Learned estimates of DFT results for known or invented materials.

- AlAs3In2 in C2221, As_Al defect, at the chemical potential limit most favorable to the defect: ML-r²SCAN+rVV10 with HSE06 band edges (remark: further charges may be stable) formation energy with Fermi level in mid gap 1.36 eV
- Si0.52Al0.48OxNy glass (N/(N+O) = 0.62): ML-r²SCAN+rVV10 (remark: a learned potential made the glass) formation energy -1.86 eV/atom
- β-Ga2O3/β-Al1.5Ga0.5O3 on β-Al1.5Ga0.5O3(001): an ML model of a dielectric-dependent hybrid + SOC (remark: this method failed a lab check) hole barrier from the first layer into the second 0.30 eV
- SbSrY in I4/mmm: ML-r²SCAN shear modulus 27.7 GPa